Estimates, from a fitted model

Table. ML-estimated enthalpy of formation [eV/atom].
SmYO3 is -3.87
Cs9Zn6Cr2Cl27 is -1.86
LiCrH₂CO₅ is -1.75
Yb(OH)3 is -2.07
Cs0.2Na0.8MgF3 is -3.57
PtTa3 (Pm-3n) is -0.39
Na₂PtCl₄ is -1.45
Mo₀.₈Pt₂.₂ is -0.23